At the ML-r²SCAN+rVV10 level, RuAl(110) bonded to TiC(110) (rock salt structure) (remark: this method failed a lab check) shows a work of separation of 4.6 J m⁻².